README: all listed values are machine-learned estimates of what the stated method would give and should not be cited as calculations or measurements. Some random noise has been added.

The film-substrate work of separation (including relaxation, with the impurity remaining on the surface where it is more stable) for Pt(111) in contact with rutile-type GeO2(110) across an interface containing 4.2e14 O atoms per square centimetre (remark: not checked against measurements), according to ML-estimated r2SCAN, is about 0.54 J/m².
Going by ML-estimated r2SCAN, the work of separation for the Rh(001)/BaWO4(001) interface with a sheet density of 7.9e14 F atoms per cm² (remark: not checked against measurements) should be 0.8 J/m².
For an extra N atom between lattice sites at the Al (fcc)/Si(110) interface (remark: an idealized interface), ML-estimated r2SCAN gives the bulk-to-interface transfer energy (dopant energy at the best interface site minus that in the semiconductor) as -2.04 eV.
The value we adopt for the ML-estimated r2SCAN interfacial work of separation of Hf-terminated SrHfO3(010) coated with Pt(001), with Cr at a coverage of 0.22 ML at the boundary (remark: not checked against measurements) is 1.82 J/m².
ML-estimated HSE06 puts the pairing energy (positive = bound) for neutral defects for interstitial Cl next to interstitial S in α-Al2O3 (R-3c) at 2.1 eV.
Checked the ML-estimated HSE06 E_bind (neutral pair from neutral constituents, positive = bound) for a pair made of an As-for-C substitution and the B interstitial in 3C-SiC and got 0.2 eV.
If ML-estimated r2SCAN+rVV10 is used for an interface holding C at a coverage of 2/3 ML between In(101) and ZrSi2(001) (remark: this method has passed no lab check, and failed one on pairs that react), the resulting work of separation after relaxation is 1.0 J/m².
For the work of separation (relaxed, with the impurity staying on whichever surface gives the lower energy) for Pt(111) on Ga-terminated Ti2GaC(0001) with Si at an areal density of 3.5 nm^-2 between them (remark: this method has passed no lab check, and failed one on pairs that react), the ML-estimated r2SCAN+rVV10 value is 3.3 J/m².
[ML-estimated HSE06] The binding energy (positive if they attract) (between neutral defects) for Br on C's site next to Zr on Si's site in 3C-SiC (F-43m) is about 0.5 eV.
Next is CuAu(101) bonded to Cu2O(111) with H impurities at 4.3e14 cm⁻² in between (remark: this method failed a lab check: a work of adhesion's change between two substrates), where ML-estimated r2SCAN+rVV10 puts the relaxed interfacial work of separation at 1.32 J/m².
With the ML-estimated r2SCAN functional, the dopant segregation energy (best interface site relative to the semiconductor interior, negative if the interface is preferred) for substitutional Zn on the Si site at the Si(001) face beneath a layer of Pt2Sn3 (remark: an idealized interface) works out to -2.1 eV.
In the case of a nitrogen–gallium defect pair (N<sub>Se</sub>–Ga<sub>Zn</sub>) in cubic ZnSe, the association energy for neutral pair from neutral constituents (positive if bound) from ML-estimated HSE06 is 3.1 eV.
The ML-estimated r2SCAN value of the film-substrate work of separation (including relaxation, with the impurity remaining on the surface where it is more stable) for the Ti(0001)/AlF3(10-10) interface after the addition of 6.7 atoms of H per square nanometre (remark: not checked against measurements) is 1.0 J/m².
